Estimates for ideal, clean interfaces

Sr2Nb5O9(001)/LaAsTe(101) by ML-r2SCAN+rVV10 (remark: this method failed a lab check: work of separation) => work of separation 1.17 J/m2
Nb5Ge3(110)/Mn2Au(001) by ML-r2SCAN+rVV10 => work of separation 3.47 J/m2
Fm-3m CaS(100) on P42/nmc ZrO2(001) by ML-r2SCAN+rVV10 => work of separation 0.56 J/m2
SiS2(110)/BaO2(001) by ML-r2SCAN+rVV10 => work of separation 0.23 J/m2
P63/mmc Ru(10-11) on I4/mmm In(110) by ML-r2SCAN+rVV10 => work of separation 3.02 J/m2
PdHg(110)/SnS2(0001) by ML-r2SCAN+rVV10 (remark: this method failed a lab check: work of separation) => work of separation 0.56 J/m2
Pm-3m ZrIr3(100) on Fm-3m Al(100) by ML-r2SCAN+rVV10 => work of separation 6.71 J/m2
LaMg(100)/FePt(100) by ML-r2SCAN+rVV10 => work of separation 3.53 J/m2
Fm-3m Rb2O(111) on P63mc AlN(11-20) by ML-r2SCAN+rVV10 => work of separation 0.4 J/m2
TaP(001)/ZnSnF6(01-12) by ML-r2SCAN+rVV10 (remark: this method failed a lab check: work of separation) => work of separation 2.5 J/m2
CoB(001)/MoB(001) by ML-r2SCAN+rVV10 => work of separation 4.87 J/m2
Pnma SrRuO3(010) on Cmcm YSi(111) by ML-r2SCAN+rVV10 => work of separation 3.95 J/m2